Rough figures, taken from calculations and perturbed at random

The strontium–magnesium complex (SrHf–MgHf) in ferroelectric orthorhombic HfO2 was studied in approximate HSE06 (remark: the host may rearrange around Mg_Hf–Sr_Hf(-2)), where its binding energy Eb (Mg(Hf) (q = -2) + Sr(Hf) (q = 0) ⇌ (Mg(Hf)–Sr(Hf)) (q = -2), positive = bound) equals 1.24 eV.